Output of a DFT surrogate for possibly hypothetical materials:

| Formula | Space group | Case | Functional | Remark | Result |
|---|---|---|---|---|---|
| SrGa4P6 | P21/c, No. 14 | - | ML-r2SCAN meta-GGA | - | bulk modulus 66 GPa |
| Hf3Ni4Sb4 | I-42m, No. 121 | (101)-oriented surface | ML-r2SCAN meta-GGA | - | ionization potential 4.36 eV |
| CsRbNaAs | P-3m1, No. 164 | 300 K | ML-r²SCAN+rVV10 | - | lattice thermal conductivity κ_pure of isotopically pure material 0.72 W/m-K |
| film of tetragonal W5Si3(110) on O(10-10) (P3121) | - | - | ML-r²SCAN+rVV10 with HSE06 band edges | this method failed a lab check | Φ_Bn 1.54 eV |
| Ba3CaMg2Sn3 | P4/nmm, No. 129 | (110)-oriented surface | ML-RPBE | - | OH adsorption energy (RPBE) -1.60 eV |
| SrBiSbO6 | P312, No. 149 | - | ML-HSE06 hybrid DFT | - | estimated energy gap 3.34 eV |
| TiN3 | P4/nmm | - | ML-r2SCAN meta-GGA | - | α_V/3 at 300 K 13.2 10⁻⁶/K |
| tin zinc gallium oxide glass (Zn/(Sn+Zn+Ga) = 0.31, Ga/(Sn+Zn+Ga) = 0.26) | - | - | ML-r2SCAN meta-GGA | a learned potential made the glass | static k value 13.9 |
| ordered In0.5Al0.5Te | Immm, No. 71 | (114)-oriented surface, from the bulk band edges | ML-HSE06 hybrid DFT | - | ionization potential 4.83 eV |
| P-3m1 La2O2Se(01-11) on P-421m BaS3(001) | - | - | ML-r²SCAN+rVV10 | this method failed a lab check | ideal work of separation 0.38 J/m^2 |
| LaZn9Co2Mo2Os4 | P-62m, No. 189 | - | ML-r2SCAN meta-GGA | - | formation energy per atom 0.01 eV per atom |
| monolayer h-BN on Ir(110) | - | - | ML-r²SCAN+rVV10 with HSE06 band edges | this method failed a lab check | Φ_Bn 2.42 eV |
| monolayer SnSe on Ni(111) | - | - | ML-r²SCAN+rVV10 with HSE06 band edges | this method failed a lab check | Φ_Bn 0.59 eV |
| Lu3Ta3ReSb3O19 | Amm2, No. 38 | - | ML-r2SCAN meta-GGA | without LO-TO splitting | maximum zone-center phonon frequency (no LO-TO splitting) 880 cm⁻¹ |
| Se-Te-Ge glass (36 at.% Te and 7 at.% Ge, balance Se) | - | - | ML-r²SCAN with HSE06's shift | a learned potential made the glass; this method failed a lab check | estimated Tauc band gap 0.89 eV |
| R-3m Sb(0001) on Pmc21 AlGaN2(100) [wurtzite (11-20)] | - | - | ML-r²SCAN+rVV10 | this method failed a lab check | ideal work of separation 0.60 J/m^2 |